# A fitted model's guesses for real and hypothetical materials (not calculations)

ML-r2SCAN meta-GGA gives Y4Sc4GaB7O24 [C2/c] a shear modulus G of 85 GPa.
ML-HSE06 hybrid DFT gives a tungsten vacancy (Vac_W) in Na₇Nd₂S₁₂VW [P2₁/c, no. 14] (remark: further charges may be stable; 4f levels left out) a (+/0) charge transition level above the VBM of 1.0 eV.
ML-r²SCAN+rVV10 gives the (010) surface of RaVS3 [Cmc21] a surface formation energy of 0.4 J/m².
ML-r2SCAN meta-GGA predicts that LaGe deposited on ZnO(0001) has a γ_int of -4.0 J/m².
ML-HSE06 hybrid DFT gives a strontium hexafluorotitanate(110) slab [Fm3̄m, no. 225] (from the bulk band edges) an ionization potential of 11.0 eV.
ML-RPBE gives a NbSi₄Ti(100) slab [F222, no. 22] an E_ad of N using RPBE of -1.2 eV.
ML-r²SCAN+rVV10 gives monolayer WSSe (Se side down) on VN(100) an unrelaxed work of separation W_sep of 0.5 J/m².
ML-r²SCAN+rVV10 with HSE06 band edges gives a gallium vacancy (V_Ga) in GaLiMg₂Te₄ [I4̄2m, no. 121] (remark: further charges may be stable) a (0/-) charge transition level above the VBM of 1.1 eV.
ML-r2SCAN meta-GGA predicts that Al₇CaMg₄Y₂ [C2/m, no. 12] has an E_form of -0.3 eV per atom.
ML-r²SCAN+U gives CaF₆LiTi [R3, no. 146] an electron effective mass m* of 35 m_0.
an ML model of the study of adsorption in HSE06+D4 (starting from r²SCAN's structures) predicts that a GeHgLi₂Te₄(110) slab [I4̄, no. 82] has a ΔE_ads(CO) at the HSE06-D4 level of -0.5 eV.
ML-r²SCAN with HSE06's shift gives a-Ge₂₁Sb₃Te₇₆ (remark: a learned potential made the glass; this method failed a lab check) an estimated Tauc band gap of 0.6 eV.
ML-r²SCAN with HSE06 band edges gives substitutional chlorine on the sulfur site (Cl_S) in Nd₁₀S₁₉ [P4₂/n, no. 86] (Δμ at the growth limit of lowest defect ΔH_f) (remark: further charges may be stable) a defect formation energy with E_F halfway between the VBM and CBM of 0.2 eV.
ML-r²SCAN with HSE06 band edges predicts that Li on Cd's site in Cd4ZnS5 [R3m] (in the growth that favours it most) (remark: further charges may be stable) has a defect formation energy with E_F halfway between the VBM and CBM of 0.2 eV.
ML-HSE06 hybrid DFT gives substitutional arsenic on the sulfur site (As_S) in niobium trisulfide [P2₁/c, no. 14] (remark: further charges may be stable) a (0/-) charge transition level above the VBM of 0.9 eV.
an ML model of the study of adsorption in HSE06 (starting from r²SCAN+rVV10's structures) predicts that an Ag₂CdGeS₂Te₂(100) slab [C2, no. 5] has a sulfur adsorption energy calculated with the HSE06 hybrid functional of 0.8 eV.